Machine-learning estimates, not calculations

film of V2GaC(0001) on As2Te3(100)
functional: ML-estimated r²SCAN+rVV10
remark: this method failed a lab check: work of separation
W_sep: 2.89 J/m^2

film of TmAu(111) on HfSiS(001)
functional: ML-estimated r²SCAN+rVV10
W_sep: 1.45 J/m^2

film of Mo3B2(201) on FeSe2(101)
functional: ML-estimated r²SCAN+rVV10
remark: this method failed a lab check: work of separation
W_sep: 2.07 J/m^2

film of AlInN2(010) [wurtzite (10-10)] on cubic C(110)
functional: ML-estimated r²SCAN+rVV10
W_sep: 2.7 J/m^2

film of TiN(100) on ScB2(11-20)
functional: ML-estimated r²SCAN+rVV10
W_sep: 2.26 J/m^2

film of ThN(100) on Al(110)
functional: ML-estimated r²SCAN+rVV10
W_sep: 1.82 J/m^2

film of Cu3Au(110) on rhombohedral GeTe(11-20)
functional: ML-estimated r²SCAN+rVV10
remark: this method failed a lab check: work of separation
W_sep: 1.58 J/m^2

film of Sr2GeSe4(010) on ScTaO4(110)
functional: ML-estimated r²SCAN+rVV10
W_sep: 0.78 J/m^2

MoB(110) with a Cr(110) overlayer
functional: ML-estimated r²SCAN+rVV10
remark: this method has passed no lab check, and failed one on pairs that react
W_sep: 3.89 J/m^2

film of Hf3Si2(110) on BaI2(101)
functional: ML-estimated r²SCAN+rVV10
remark: this method failed a lab check: work of separation
W_sep: 0.96 J/m^2

film of AlB2(0001) on cubic ZnS(111)A
functional: ML-estimated r²SCAN+rVV10
remark: this method failed a lab check: work of separation
W_sep: 0.97 J/m^2

film of FeNi3(110) on Rh2S3(010)
functional: ML-estimated r²SCAN+rVV10
remark: this method failed a lab check: work of separation
W_sep: 2.92 J/m^2

film of AuZn(111) on Ti2AlN(0001)
functional: ML-estimated r²SCAN+rVV10
W_sep: 3.81 J/m^2

P63/mmc Tl(0001) on Fm-3m TaN(100)
functional: ML-estimated r²SCAN+rVV10
W_sep: 1.12 J/m^2

NaCl(110) with a CuZn(110) overlayer
functional: ML-estimated r²SCAN+rVV10
remark: this method failed a lab check: a work of adhesion's change between two substrates
W_sep: 0.44 J/m^2

P63/mmc Hf(0001) on 4H SiC(0001)A
functional: ML-estimated r²SCAN+rVV10
remark: this method failed a lab check: work of separation
W_sep: 5.75 J/m^2

film of Ir4Si5(10-1) on Dy(0001)
functional: ML-estimated r²SCAN+rVV10
W_sep: 3.86 J/m^2

film of TiSi2(111) [Fddd] on In(001)
functional: ML-estimated r²SCAN+rVV10
W_sep: 1.26 J/m^2

Fm-3m PbSe(100) on I-42d CuInTe2(110)
functional: ML-estimated r²SCAN+rVV10
W_sep: 0.43 J/m^2

film of ZnGeN2(100) on Ca2SiO4(110)
functional: ML-estimated r²SCAN+rVV10
W_sep: 1.09 J/m^2

film of Pt2Si(101) on LaNbO4(010)
functional: ML-estimated r²SCAN+rVV10
remark: this method failed a lab check: work of separation
W_sep: 0.62 J/m^2

Im-3m Na(100) on I4/mcm Mo2B(101)
functional: ML-estimated r²SCAN+rVV10
W_sep: 1.35 J/m^2

Im-3m Li(111) on P63/mmc Mg(0001)
functional: ML-estimated r²SCAN+rVV10
W_sep: 1.13 J/m^2

P-3m1 Ta2C(0001) on Cmcm BaPd(111)
functional: ML-estimated r²SCAN+rVV10
W_sep: 2.47 J/m^2